Example 2.3. Eu2CdSb2 has an ML-estimated P-wave velocity of 3.27 km/s.
Specification: ML-estimated P-wave velocity of ErHg3N3, 3.77 km/s